Machine-learning estimates, not calculations

[ML-predicted DFT-HSE06] magnesium oxide (MgO), I interstitial migration, q = +1: migration barrier = 1.78 eV
[estimated DFT-r2SCAN] zinc sulfide (ZnS) (space group F-43m), diffusion of the Sn_Zn-V_Zn complex, zinc-blende, q = -2: migration barrier = 1.58 eV
[estimated DFT-HSE06] monoclinic HfO2 (space group P21/c), B on Hf's site next to N on O's site (remark: shallow levels aren't counted): (+3/+2) thermodynamic transition level above the valence band edge = 1.52 eV
[ML-predicted DFT-HSE06] gallium nitride (GaN), (Ge_Ga–Ca_Ga) defect complex (remark: shallow levels aren't counted): (+1/0) thermodynamic transition level above the valence band edge = 0.18 eV
[surrogate DFT-HSE06] C-type scandium oxide, (V_Sc–Ca_Sc) defect complex (remark: shallow levels aren't counted): (−2/−4) thermodynamic transition level above the valence band edge = 2.15 eV
[surrogate DFT-HSE06] beta-silicon nitride (space group P63/m), (Y_Si–C_N) defect complex: binding energy (isolated defects minus complex) for C_N⁺¹ + Y_Si⁻¹ ⇌ (C_N-Y_Si)⁰ = 0.92 eV
[ML-estimated DFT-HSE06] aluminum nitride (AlN), (N_i–Cd_Al) defect complex: binding energy (isolated defects minus complex) for E_F at the VBM = 1.3 eV
[surrogate DFT-HSE06] yttrium oxide (Y2O3) (space group Ia-3), B interstitial migration, bixbyite, q = +3: migration barrier = 2.13 eV
[ML-estimated DFT-HSE06] indium phosphide (InP), (P_i–Sc_In) defect complex (remark: shallow levels aren't counted): (+3/+1) thermodynamic transition level above the valence band edge = 0.21 eV
[estimated DFT-HSE06] HZO (HfZrO4) (space group Pc), (Ti_Hf–C_Zr) defect complex, an ordered alloy: binding energy (isolated defects minus complex) for C_Zr⁺² + Ti_Hf⁰ ⇌ (C_Zr-Ti_Hf)⁺² = 0.66 eV
[ML-DFT-HSE06] wurtzite beryllium oxide, (Cu_i–C_i) defect complex: binding energy (isolated defects minus complex) for neutral pair from neutral constituents = 3.69 eV
[ML-DFT-HSE06] zinc-blende SiGe, complex formed by Ge-site vanadium and Ge-site Sn, an ordered alloy: binding energy (isolated defects minus complex) for neutral pair from neutral constituents = 0.07 eV
[ML-predicted DFT-HSE06] anatase TiO2 (space group I41/amd), I on O's site next to interstitial Fe (remark: shallow levels aren't counted): (+8/+6) thermodynamic transition level above the valence band edge = 0.47 eV
[ML-DFT-HSE06] diamond cubic Si (space group Fd-3m), Ag on Si's site next to As on Si's site: binding energy (isolated defects minus complex) for Ag_Si⁻¹ + As_Si⁺¹ ⇌ (Ag_Si-As_Si)⁰ = 1.06 eV
[ML-predicted DFT-HSE06] 2H-tungsten diselenide (space group P63/mmc), (Mn_i–Mn_W) defect complex: binding energy (isolated defects minus complex) for E_F at the VBM = 0.23 eV
[ML-DFT-HSE06] HfSiO4 (space group I41/amd), Ga on Hf's site next to Sr on Hf's site (remark: shallow levels aren't counted): (+1/0) thermodynamic transition level above the valence band edge = 0.25 eV